Calculated results with some random noise added

* sapphire (Al2O3), Zr replacing Al neighboring F replacing O: approximate HSE06 complex binding energy (isolated defects minus complex) for neutral pair from neutral constituents 1.71 eV
* tetragonal ZrSiO4 [I41/amd, no. 141], vacant Si site neighboring P replacing Si: approximate HSE06 (remark: the host may rearrange around P_Si–v_Si(+2); P_Si–v_Si can rearrange into a lower defect; a lower state of P_Si–v_Si(+2) may be missing; v_Si(0) can rearrange into a lower defect; the host may rearrange around v_Si(0); v_Si can rearrange into a lower defect) complex binding energy (isolated defects minus complex) for P(Si)^+ + Va(Si)^0 + h⁺ → (P(Si)-Va(Si))^2+ 0.82 eV
* monoclinic ZrO2 [P21/c, no. 14], vacant O site neighboring N replacing O: approximate HSE06 trap depth E_c − E_t (0/−) 0.82 eV
* monoclinic HfO2 [P21/c], Ca on Hf's site next to interstitial Cu: approximate HSE06 trap level E_t − E_v (0/−) 3.14 eV